monoclinic K$_{3}$SrLaSbO$_{6}$ in C2, monoclinic / ML-DFT (r2SCAN) / static dielectric constant κ 16.4
cubic perovskite CsMgF$_{3}$ / ML-DFT (r2SCAN) / static dielectric constant κ 7.1
monoclinic Ba$_{2}$Mg$_{4}$Pa$_{3}$P$_{9}$ (barium magnesium protactinium phosphide) in P2$_{1}$, monoclinic / ML-r2SCAN+rVV10 / static dielectric constant κ 21.4
orthorhombic LiGe$_{2}$As$_{3}$ in Cmc2$_{1}$, orthorhombic / ML-r2SCANh / static dielectric constant κ 12.4
KNa2AsO4 in P-421c / ML-DFT (r2SCAN) / static dielectric constant κ 6.7
tetragonal Bi$_{2}$NiO$_{4}$ (bismuth nickel oxide) in P4$_{2}$/ncm, tetragonal / ML-PBEsol+U / static dielectric constant κ 23.3
orthorhombic SrMg$_{3}$Se$_{4}$ (strontium magnesium selenide) in Pmn2$_{1}$, orthorhombic / ML-r2SCAN and r2SCAN+rVV10 / static dielectric constant κ 7.3
monoclinic Cs$_{2}$VSeS$_{2}$ in C2/m, monoclinic / ML-r2SCAN+U+rVV10 and HSE06 / static dielectric constant κ 6.8
orthorhombic LaCo$_{2}$F$_{7}$ (lanthanum cobalt fluoride) in Pnma, orthorhombic / ML-r2SCAN+U+rVV10 and HSE06 / static dielectric constant κ 8.4
orthorhombic Be$_{3}$B$_{8}$O$_{6}$N$_{6}$ in Pmm2, orthorhombic / ML-r2SCAN+U, with HSE06's ε∞ / static dielectric constant κ 5.39
monoclinic KBiW$_{2}$O$_{8}$ (potassium bismuth tungsten oxide) in C2/c, monoclinic / ML-r2SCAN+U, with HSE06's ε∞ / static dielectric constant κ 27.4
monoclinic TiP$_{4}$O$_{12}$ in C2/c, monoclinic / ML-DFT (r2SCAN) / static dielectric constant κ 8.8